| Compound | Symmetry | Functional | Electron effective mass m* [m₀] |
|---|---|---|---|
| NaH2F3 | P21212 | ML-r²SCAN | 0.6 |
| La6TePd2Se6S3 | P1 | ML-r2SCAN+rVV10 | 1.6 |
| C9H12O4 | P-1 | ML-r2SCAN+rVV10 | 7 |
| Cs3S3Y | P2_1/m | ML-r2SCAN+rVV10 | 0.7 |
| Se6Si2Te | C2/m | ML-r2SCAN+rVV10 | 0.4 |
| AgCCrCs4F12 | Imma | ML-r²SCAN | 9 |
| C12H11Cl2BaNO3 | P-1 | ML-r2SCAN+rVV10 | 7 |
| B6BrCs3H12S4 | P6_3mc | ML-r²SCAN | 2.4 |
| AlB2NdO6 | R-3 | ML-r²SCAN | 2.0 |
| K2TmP5O15 | Cc | ML-r²SCAN | 0.5 |
| O4SbSc | Pnc2 | ML-r2SCAN+rVV10 | 0.5 |
| H5IPb2Sb2 | Pmmn | ML-r2SCAN+rVV10 | 0.26 |